1. InNH<sub>3</sub>F<sub>3</sub> homobilayer: ML-r²SCAN+rVV10 (remark: this method failed a lab check) reversible work of separation per unit interface area 0.532 J/m²
2. bilayer ScBr3: ML-r²SCAN+rVV10 (remark: this method failed a lab check) reversible work of separation per unit interface area 0.179 J/m²
3. GeAs<sub>2</sub>Te<sub>6</sub> homobilayer: ML-r²SCAN+rVV10 (remark: this method failed a lab check) reversible work of separation per unit interface area 0.350 J/m²
4. Ni<sub>2</sub>SbTe<sub>2</sub> homobilayer: ML-r²SCAN+rVV10 (remark: this method failed a lab check) reversible work of separation per unit interface area 0.423 J/m²
5. CdSbTe<sub>3</sub> homobilayer: ML-r²SCAN+rVV10 (remark: this method failed a lab check) reversible work of separation per unit interface area 0.347 J/m²
6. NbCoTe<sub>4</sub> homobilayer: ML-r²SCAN+rVV10 (remark: this method failed a lab check) reversible work of separation per unit interface area 0.365 J/m²
7. ScPSe<sub>4</sub> homobilayer: ML-r²SCAN+rVV10 (remark: this method failed a lab check) reversible work of separation per unit interface area 0.249 J/m²
8. Sm<sub>2</sub>Te<sub>2</sub>O<sub>9</sub> homobilayer: ML-r²SCAN+rVV10 (remark: this method failed a lab check) reversible work of separation per unit interface area 0.449 J/m²